Estimates for ideal, clean interfaces

Compound, Theory, Remark, Work of separation [J/m²]
NiSb2 (101) [Pnnm] grown on Mo3B2 (100) [P4/mbm], ML-estimated r²SCAN+rVV10, -, 3.1
Ru5Si3 (010) [Pbam] grown on SnSe2 (0001) [P-3m1], ML-estimated r²SCAN+rVV10, this method failed a lab check: work of separation, 2.1
Sn (100) on top of La2SiO5 (100), ML-estimated r²SCAN+rVV10, this method failed a lab check: a work of adhesion's change between two substrates, 0.7
MnO2 (101) [P42/mnm] grown on CdSe (10-10) [P63mc], ML-estimated r²SCAN+rVV10, -, 0.8
TeO3 (01-12) [R-3c] grown on MgTi2O5 (110) [Cmcm], ML-estimated r²SCAN+rVV10, -, 2
ZrH2 (101) [I4/mmm] grown on CoSn (10-10) [P6/mmm], ML-estimated r²SCAN+rVV10, -, 2.3
P-4m2 AlInP2(100) [zincblende (110)] on P21/c Ca3WO6(010), ML-estimated r²SCAN+rVV10, -, 1.9
Mo2N (001) [I41/amd] grown on SiTe2 (01-11) [P-3m1], ML-estimated r²SCAN+rVV10, -, 2.1
ScPt (111) [Pm-3m] grown on Pd (111) [Fm-3m], ML-estimated r²SCAN+rVV10, -, 3.8
ScNi2 (110) [Fd-3m] grown on PtGe2 (110) [Pnnm], ML-estimated r²SCAN+rVV10, -, 3.2
Pnma PtSi(011) on P63/mmc Ru(10-10), ML-estimated r²SCAN+rVV10, -, 3.8
RuO2 (110) [P42/mnm] grown on YB4 (001) [P4/mbm], ML-estimated r²SCAN+rVV10, -, 4.6
Ba4As2O (101) [I4/mmm] grown on C (111) [Fd-3m], ML-estimated r²SCAN+rVV10, -, 1.6
Ti (10-11) [P63/mmc] grown on NbAs (001) [I41md], ML-estimated r²SCAN+rVV10, -, 4.5
P2/c YTaO4(001) on Pm-3m SrMnO3(100), ML-estimated r²SCAN+rVV10, -, 2.3
P-6m2 WN(10-10) on C2221 BaNb2O6(021), ML-estimated r²SCAN+rVV10, this method failed a lab check: work of separation, 0.4
Ge (100) [Fd-3m] grown on CaTe (100) [Fm-3m], ML-estimated r²SCAN+rVV10, -, 0.7
Pd3Te2 (010) [Cmcm] grown on V (100) [Im-3m], ML-estimated r²SCAN+rVV10, -, 3.8
Pnma IrGe(001) on P63/mmc Ta2AlC(0001), ML-estimated r²SCAN+rVV10, -, 4.5
Zn (0001) on top of ReB2 (11−20), ML-estimated r²SCAN+rVV10, "this method has passed no lab check, and failed one on pairs that react", 2.8
P-3m1 Ag2F(01-11) on I41/amd MoB(001), ML-estimated r²SCAN+rVV10, -, 2.2
Cmcm TaB(010) on Fm-3m Tl2PtCl6(100), ML-estimated r²SCAN+rVV10, this method failed a lab check: work of separation, 1.5
I4/mcm W2B(211) on P6/mmm HfB2(0001), ML-estimated r²SCAN+rVV10, -, 6
RhSi (100) [P213] grown on NaTlO2 (10-14) [R-3m], ML-estimated r²SCAN+rVV10, this method failed a lab check: work of separation, 1.9
NiGe (101) [Pnma] grown on CaF2 (111) [Fm-3m], ML-estimated r²SCAN+rVV10, this method failed a lab check: work of separation, 0.3
LaCd (110) [Pm-3m] grown on Er2O2Se (0001) [P-3m1], ML-estimated r²SCAN+rVV10, this method failed a lab check: work of separation, 1.5
MoO2 (100) [P42/mnm] grown on CuBS2 (101) [I-42d], ML-estimated r²SCAN+rVV10, this method failed a lab check: work of separation, 0.8
Pm-3m BaNbO3(110) on Pm-3m Ca3PN(110), ML-estimated r²SCAN+rVV10, this method failed a lab check: work of separation, 0.7
ZnSnO3 (11-20) [R3c] grown on Cu3NbS4 (110) [P-43m], ML-estimated r²SCAN+rVV10, -, 1
CuAl2 (211) [I4/mcm] grown on Hf5Al3N (10-11) [P63/mcm], ML-estimated r²SCAN+rVV10, -, 3.2
MoP (10-10) [P-6m2] grown on Mo2N (001) [I41/amd], ML-estimated r²SCAN+rVV10, -, 3.1
Sr (001) on top of W-terminated WC (0001), ML-estimated r²SCAN+rVV10, "this method has passed no lab check, and failed one on pairs that react", 1.8